# ML estimates for possibly hypothetical materials (not simulated directly)

Calculations on La2RhAu3 [Cm] with ML-DFT-r2SCAN yield a ρ × λ (worst axis) of 30 ×10⁻¹⁶ Ω m².

Calculations on LaMgAu2Cd [I-4m2] with ML-DFT-r2SCAN yield a ρ × λ (worst axis) of 15 ×10⁻¹⁶ Ω m².

With ML-DFT-r2SCAN, we obtain for Fe3Ni2Pd [Cmmm] a ρ × λ (worst axis) of 10 ×10⁻¹⁶ Ω m².

With ML-DFT-r2SCAN, we obtain for SrIr3P4 [P4/mmm] a ρ × λ (worst axis) of 46 ×10⁻¹⁶ Ω m².

Calculations on Ti2Ni9Rh [P4/mmm] with ML-DFT-r2SCAN yield a ρ × λ (worst axis) of 35 ×10⁻¹⁶ Ω m².

Calculations on Ba2BeSn3 [Fmmm] with ML-DFT-r2SCAN yield a ρ × λ (worst axis) of 81 ×10⁻¹⁶ Ω m².

Calculations on LaRh4Si4 [I4/m] with ML-DFT-r2SCAN yield a ρ × λ (worst axis) of 29 ×10⁻¹⁶ Ω m².

Calculations on Co2YIn [P4/mmm] with ML-DFT-r2SCAN yield a ρ × λ (worst axis) of 59 ×10⁻¹⁶ Ω m².